{"formula": "amorphous ZrO2 covered by CaTi, with 4.5 O/nm² at the interface", "xc": "ML-r²SCAN", "remark": "a learned potential made the glass; this method failed a lab check", "effective work function (EWF) [eV]": 3.52}
{"formula": "Al3V2Sn6", "sg": "Pmmn", "xc": "ML-r²SCAN", "predicted energy band gap [eV]": 0.00}
{"formula": "Zn5CN2", "sg": "R-3m", "xc": "ML-r²SCAN", "average linear thermal expansion coefficient at 300 K [×10⁻⁶ K⁻¹]": 11.3}
{"formula": "Sc3Ni20P6", "sg": "Fm-3m", "case": "P diffusing interstitially, path: the easiest", "xc": "ML-r2SCAN+rVV10 on a learned potential's paths", "migration energy [eV]": 1.46}
{"formula": "Zn0.3125Hg0.6875Te/Mg0.9375Zn0.0625Te, pseudomorphic on CdTe(001)", "xc": "ML-HSE06 + SOC", "remark": "this method failed a lab check", "E_v(Hg0.6875Zn0.3125Te) - E_v(Zn0.0625Mg0.9375Te) [eV]": 0.98}
{"formula": "non-crystalline 75Ga2O3-16Al2O3-9Ta2O5 (mol%)", "xc": "an ML model of a learned potential", "density (d) [g cm⁻³]": 4.52}
{"formula": "Y3ONSe2", "sg": "C2/m", "xc": "ML-r²SCAN", "K_0 [GPa]": 82}
{"formula": "β-Ga1.75Al0.25O3/β-Sc2O3, pseudomorphic on β-Al0.5In0.5GaO3(−201)", "xc": "an ML model of a dielectric-dependent hybrid + SOC", "remark": "this method failed a lab check", "E_c(β-Sc2O3) - E_c(β-Al0.25Ga1.75O3) [eV]": 1.19}